Values estimated by a neural network for materials that may not exist (not calculations).

Formula & Space group & Theory & Longitudinal acoustic velocity [km/s] \\
\hline
Zr$_2$Ni$_{12}$As$_7$ & P$\bar{6}$ & ML-DFT (r2SCAN) & 5.45 \\
PdAs$_2$S$_4$ & Pca2$_1$ & ML-r2SCAN+rVV10 & 3.14 \\
CdGa$_2$Cl$_8$ & Pc & ML-r2SCAN+rVV10 & 2.69 \\
CaLa4Ni5 & P4/mmm & ML-DFT (r2SCAN) & 3.56 \\
LaYZn10Ir8 & P4mm & ML-DFT (r2SCAN) & 4.24 \\
TlMn$_2$S$_4$ & P2/m & ML-r2SCAN+rVV10 & 3.45 \\
Sr$_3$Ag$_7$Zn$_2$ & P6$_3$/mmc & ML-DFT (r2SCAN) & 3.45 \\
Zr$_3$Al$_5$ & Pmmm & ML-DFT (r2SCAN) & 6.71 \\
ScZrB$_2$ & Amm2 & ML-DFT (r2SCAN) & 8.16 \\
B$_3$BiS$_2$ & I4mm & ML-r2SCAN+rVV10 & 5.42 \\
BaLaMg$_{10}$Rh$_{12}$ & P2$_1$/m & ML-DFT (r2SCAN) & 4.67 \\
Ca$_{12}$Ni$_5$Si & R$\bar{3}$ & ML-DFT (r2SCAN) & 4.39 \\